Machine-learning estimates, not calculations

Formula & Method & Remark & Work of separation [J m-2] \\
\hline
Cu3Al(021) on top of SrHCl(001) & estimated r²SCAN+rVV10 & this method failed a lab check: work of separation & 0.43 \\